This document contains no calculations or measurements, only machine-learned estimates of what each named method would give. Some random noise has been added.

The interstitial detachment energy (cost of moving the added interstitial far from the cluster, all species neutral) that ML-predicted hybrid DFT (HSE06) assigns to the vacancy-centred GaV cluster in silicon (Si) after capturing a single Pd interstitial is 3.8 eV.
If you need the pairing energy for neutral pair from neutral constituents (> 0 is attractive) for a pair made of a Co interstitial defect and a substitutional Cd dopant in Si-I, ML-predicted hybrid DFT (HSE06) gives 1.84 eV.
Turning to a Co-for-Ge substitution paired with a N interstitial defect in zinc-blende Si0.5Ge0.5 (alloy with ordered site occupancy), the ML-predicted hybrid DFT (HSE06) pairing energy (energy released on pairing) for neutral defects amounts to 0.8 eV.
The ML-predicted hybrid DFT (HSE06) data give the binding energy (positive if they attract) (between neutral defects) for a complex of a substitutional Cr impurity at the Ge site and a substitutional Ca impurity at the Si site in zinc-blende SiGe (ordered alloy) as 1.6 eV.
The ML-predicted hybrid DFT (HSE06) number for the binding energy (positive if they attract) (between neutral defects) of the scandium-nickel pair (Sc_{i}–Ni_{Si}) in diamond cubic Si is 2.3 eV.
ML-predicted hybrid DFT (HSE06) binding energy (positive if they attract) (between neutral defects) for a W substitutional on Si complexed with a vanadium substitutional on Ge in zinc-blende SiGe (F-43m, cubic, an ordered alloy): 2.0 eV.
Applied to a vacancy decorated with two Sb and one As on adjacent substitutional sites in diamond cubic Si, ML-predicted hybrid DFT (HSE06) gives the total binding energy (neutral cluster relative to all its separate neutral parts, positive if bound) as about 5.2 eV.
If ML-predicted hybrid DFT (HSE06) is used for a cluster of two As and two S substituted next to a vacancy in diamond-cubic Ge (Fd-3m) (remark: all defects neutral), the resulting overall binding energy is 7.1 eV.
For the dopant-decorated vacancy C3TeV in diamond-cubic germanium (Fd3̄m), we find the ML-predicted hybrid DFT (HSE06) vacancy-dopant cluster binding energy (amount by which the neutral cluster lies below all its isolated neutral parts) to be 3.3 eV.
System: S at an interstitial site attached to the dopant-decorated vacancy As2V in α-germanium; functional: ML-predicted hybrid DFT (HSE06); trapping energy (energy released when the neutral cluster binds one more neutral interstitial): 2.7 eV.
The ML-predicted hybrid DFT (HSE06) result for the interstitial trapping energy of the H interstitial held at the Be4V cluster in diamond cubic silicon (Fd-3m, #227) (remark: all defects neutral) is about 1.7 eV.
Note that the ML-predicted hybrid DFT (HSE06) binding energy (positive if they attract) (between neutral defects) for Bi on Si's site next to N on Si's site in diamond cubic Si (Fd-3m) is 1.7 eV.
When C on Ge's site next to Ta on Ge's site in diamond-cubic Ge (Fd-3m) is treated with ML-predicted hybrid DFT (HSE06), the binding energy (positive if they attract) (between neutral defects) is 1.5 eV.
Property: association energy (positive = bound) for neutral pair from neutral constituents; system: substitutional scandium on the silicon site neighboring substitutional lithium on the silicon site (Sc$_\text{Si}$–Li$_\text{Si}$) in zinc blende Si$_{0.5}$Ge$_{0.5}$ (F$\bar{4}$3m, modeled as an ordered alloy); ML-predicted hybrid DFT (HSE06) value: 2.0 eV.
